Machine-learning estimates for possibly hypothetical materials.

| Formula | Space group | Functional | Bulk elastic modulus [GPa] |
|---|---|---|---|
| SrBiCdFeO6 | Pc | ML-r²SCAN+U | 148 |
| monoclinic RbSbS2 | C2/c | ML-DFT-r2SCAN | 15.6 |
| rhombohedral Sn2Y | R-3m | ML-DFT-r2SCAN | 56 |
| tetragonal CuPd9Sb2 | P4/mmm | ML-DFT-r2SCAN | 168 |
| rhombohedral Rh21Pd2Ni4In3Y6 | R-3m | ML-DFT-r2SCAN | 178 |
| Zn3Sn2As5Rh5 | P21/c | ML-DFT-r2SCAN | 131 |
| monoclinic Na2NH5 | Cm | ML-r²SCAN+rVV10 | 16.7 |
| monoclinic Hf4AgLaBa2O12 | Pm | ML-DFT-r2SCAN | 167 |
| rhombohedral In4Cr2C5O5 | R3c | ML-r²SCAN+U | 73 |
| cubic V3TiN4 | Pm-3m | ML-DFT-r2SCAN | 285 |
| triclinic Pd8AgIn9Mg24Ca | P1 | ML-DFT-r2SCAN | 60 |
| hexagonal AlNi6V | P6_3/mmc | ML-DFT-r2SCAN | 222 |
| hexagonal Ti15BaC12O6 | P6_3/mcm | ML-DFT-r2SCAN | 162 |
| hexagonal Ta2CaLiO4F | P-6c2 | ML-DFT-r2SCAN | 146 |
| hexagonal Cs4Si8Pt9I3 | P6/mmm | ML-DFT-r2SCAN | 41.1 |
| Li7MgNb3O12 | P1 | ML-DFT-r2SCAN | 102 |
| orthorhombic Zr3N | Cmmm | ML-DFT-r2SCAN | 135 |
| rhombohedral MgRb4Cl6 | R-3c | ML-r²SCAN+rVV10 | 19.9 |
| tetragonal Cu3MnAs2 | P4/nmm | ML-r²SCAN+rVV10 | 100 |
| tetragonal Y2La5Ge4B12 | I-4 | ML-DFT-r2SCAN | 108 |
| orthorhombic IrC8 | Fddd | ML-DFT-r2SCAN | 238 |
| orthorhombic Ir3Sc5Y2 | Cmc2_1 | ML-DFT-r2SCAN | 89 |
| triclinic Co5Tl3O12 | P1 | ML-DFT-r2SCAN | 153 |
| monoclinic Al4Ga2Zn3O12 | C2 | ML-r²SCAN+rVV10 | 203 |